compound	space group	functional	magnitude of the hydrostatic piezoelectric strain constant [pC/N]
CsH2PO4	P21	ML-r2SCAN	2.16